Estimates, from a fitted model

For each compound: ML-estimated linear thermal expansivity [10⁻⁶/K]; ML-estimated incompressibility [GPa]; ML-estimated Debye temperature θ_D [K]; ML-estimated thermal conductivity [W/(m K)]
La4Se3N2, 9.9, 63, 238, 2.28
TiAu0.6Ag0.4, 11.5, 140, 289, 35.4
Sm2TaCrSO9, 8.9, 113, 396, 1.69
Nb0.81Zr0.19 (Im-3m), 7.9, 148, 242, 23.1
PrSbO4, 7.9, 140, 421, 4.51
LiGa2O4, 12.5, 123, 520, 7.0
MoPb2S2O3, 21.3, 36.3, 185, 1.08
monoclinic BaAl3H3O7 (P21/c), 11.2, 70, 477, 2.29